orthorhombic La10Si17 (#44) by ML-r2SCAN => second-order elastic constant C44 50.9 GPa
orthorhombic Ca3Ac2Eu3B3C5N (#59) by ML-r2SCAN => second-order elastic constant C44 23.3 GPa
tetragonal K2Ca3AgTe3F3 (#129) by ML-r2SCAN+rVV10 => second-order elastic constant C44 20.1 GPa
hexagonal TaMn7 (#187) by ML-r2SCAN => second-order elastic constant C44 64.6 GPa
orthorhombic La2KAlO5 (#36) by ML-r2SCAN => second-order elastic constant C44 31.6 GPa
tetragonal AgZn2InS4 (#121) by ML-r2SCAN+rVV10 and r2SCAN => second-order elastic constant C44 31.6 GPa
Y3InN2 (P63/mmc) by ML-r2SCAN => second-order elastic constant C44 67.8 GPa
tetragonal SrLu2Al2O7 (#139) by ML-r2SCAN => second-order elastic constant C44 115.8 GPa